{"compound": "CuAg3", "space_group": "#129", "method": "ML-r2SCAN", "free-carrier plasma frequency [eV]": 8.5}
{"compound": "CaY7InBi6", "space_group": "Amm2", "method": "ML-r2SCAN", "free-carrier plasma frequency [eV]": 2.0}
{"compound": "La2YNi9W3Au", "space_group": "Cm", "method": "ML-r2SCAN", "free-carrier plasma frequency [eV]": 2.3}
{"compound": "BiCoGeO6", "space_group": "#183", "method": "ML-r2SCAN", "free-carrier plasma frequency [eV]": 0.8}
{"compound": "Nb9Bi2O9", "space_group": "#139", "method": "ML-r2SCAN", "free-carrier plasma frequency [eV]": 2.9}
{"compound": "Cr2FeAs2", "space_group": "#146", "method": "ML-r2SCAN", "free-carrier plasma frequency [eV]": 1.3}
{"compound": "TlAg2ZrBr8", "space_group": "#6", "method": "ML-r2SCAN+rVV10", "free-carrier plasma frequency [eV]": 1.1}
{"compound": "Zr2Au3Zn3", "space_group": "R3m", "method": "ML-r2SCAN", "free-carrier plasma frequency [eV]": 3.8}
{"compound": "La13MgGaAg11", "space_group": "#204", "method": "ML-r2SCAN", "free-carrier plasma frequency [eV]": 2.4}
{"compound": "V12InAg5", "space_group": "#71", "method": "ML-r2SCAN", "free-carrier plasma frequency [eV]": 2.1}
{"compound": "Fe3Zn3In2", "space_group": "#63", "method": "ML-r2SCAN", "free-carrier plasma frequency [eV]": 3.9}
{"compound": "La5Zn3PdAu14", "space_group": "#225", "method": "ML-r2SCAN", "free-carrier plasma frequency [eV]": 3.6}